Predictions of a model fitted to DFT for possibly hypothetical materials (not calculations):

Calculations on Fe2ScSbS5 (P4/m) with ML-DFT-r2SCAN yield an electronic permittivity by r2SCAN of 11.4. With ML-r²SCAN+rVV10 with HSE06 band edges, we obtain for monolayer SnS2 on MoSi2(110) (remark: this method failed a lab check) an electron barrier of 0.32 eV. Calculations on a (0001) slab of Na4CI3 (R-3m) with ML-DFT-r2SCAN yield a surface energy of 0.12 J/m². Calculations on Tb5Ni4Sn3SbAs3 (P4mm) with ML-DFT-r2SCAN (remark: 4f levels left out) yield a predicted band gap of 0.00 eV. With ML-r²SCAN+rVV10, we obtain for tetragonal CaWO4(001) deposited on cubic BaS(100) (remark: this method failed a lab check) a work of separation of 0.52 J/m². Calculations on Lu2Na6Ge6O17 (Cm) with ML-DFT-r2SCAN yield a shear modulus of 40.7 GPa. With ML-HSE06 + spin-orbit coupling, we obtain for SiGe (Ge content 43.75%)/Hg0.3125Zn0.6875S0.0625Se0.9375, pseudomorphic on Si0.8125Ge0.1875(110) (remark: this method failed a lab check) a hole barrier from the first layer into the second of 0.48 eV. With ML-HSE06 + spin-orbit coupling, we obtain for GaSb/Hg0.0625Zn0.8125Mg0.125Te, pseudomorphic on InP(110) (remark: this method failed a lab check) an electron barrier from the first layer into the second of 0.39 eV. Calculations on hexagonal MoS2(0001) deposited on rhombohedral RbTmS2(10-14) with ML-r²SCAN+rVV10 (remark: this method failed a lab check) yield a work of separation of 0.34 J/m². Calculations on a C dopant on an O site in Ag2NbO6As (P-1) with ML-DFT-HSE06 (remark: further charges may be stable) yield a transition level above valence band (0/-1) of 1.87 eV. Calculations on LaCsF4 (Pmma) with ML-DFT-r2SCAN yield a formation energy of -3.88 eV per atom. With ML-DFT-HSE06, we obtain for the (103) surface of Mg2ThS4 (Imma) (from the bulk band edges) an ionization energy of 6.51 eV. Calculations on InAs/In0.625Ga0.375As0.4375Sb0.5625, pseudomorphic on InAs(001) with ML-HSE06 + spin-orbit coupling (remark: this method failed a lab check) yield a hole barrier from the first layer into the second of -0.47 eV. Calculations on AlLuBa3O6 (I-43m) with ML-DFT-r2SCAN yield a bulk modulus of 102 GPa. With ML-r²SCAN+rVV10 with HSE06 band edges, we obtain for Zn(0001) on SnO(001) (litharge structure) an electron barrier of -0.27 eV. With ML-DFT-r2SCAN, we obtain for CuMgS2 (Pnnm) (at 300 K) an isotopically pure lattice thermal conductivity of 4.7 W/(m K).